Estimates from a network trained on simulations (not calculations):

Cd in Mo at 550 K; ML-r²SCAN; free energy of segregation to grain boundaries: -1.0 eV
monoclinic Mo2 O12 Si4 Sr1 (No. 5); ML-HSE06; electronic permittivity: 3.2
a-Ba2Y2O5/Ge heterojunction; ML-r2SCAN with hybrid band edges (remark: a learned potential made the glass; this method failed a lab check); electron barrier: 2.1 eV
Mo (110) on a TiB (210) substrate; ML-r2SCAN+rVV10 (remark: this method failed a lab check); work of separation: 4.8 J/m²
V2Bi3TeSe2I9 (P-1); ML-r2SCAN+rVV10; estimated band gap: 0.8 eV
In0.3125Al0.6875P–Al0.5Ga0.5As0.8125Sb0.1875 heterointerface, coherently strained to (001)-oriented Al0.625Ga0.375As; ML-HSE06 + spin-orbit coupling (remark: this method failed a lab check); electron barrier from the first layer into the second: 0.4 eV
monoclinic Ba2 Na1 (No. 12); ML-r2SCAN+rVV10; estimated band gap: 0.0 eV
TiN (001) on a RuB2 (110) substrate; ML-r2SCAN+rVV10 (remark: this method failed a lab check); work of separation: 2.1 J/m²
Al0.6875Ga0.3125P0.25Sb0.75–In0.3125Ga0.6875P heterointerface, coherently strained to (001)-oriented InP; ML-HSE06 + spin-orbit coupling (remark: this method failed a lab check); electron barrier from the first layer into the second: -0.4 eV
TaB2 (10-12)/ZnAl2Te4 (100) contact; ML-r2SCAN+rVV10 with HSE06 band edges (remark: this method failed a lab check); electron barrier: 1.5 eV
Al (P6/mmm), dilute Mn solute; ML-r²SCAN; heat of solution from its element: -0.6 eV
hexagonal In1 N2 Sb1 Sc4 (No. 187), neutral vacant nitrogen site, N-rich chemical potentials; ML-PBEsol; formation energy: 4.9 eV
amorphous La55Y31Sc14 oxynitride with 39% N; ML-r2SCAN+rVV10 (remark: a learned potential made the glass); density: 5.6 g/cm³
monoclinic Cu1 In1 S1 Te1 (No. 9), vacant copper site; ML-r2SCAN+rVV10 with HSE06 band edges (remark: further charges may be stable); transition level above valence band (0/-1): 0.0 eV
orthorhombic Al1 Co1 S7 Y3 (No. 44); ML-r2SCAN and r2SCAN+rVV10; static dielectric constant: 15
orthorhombic Mn4 P2 Zn1 (No. 62); ML-r²SCAN; estimated band gap: 0.0 eV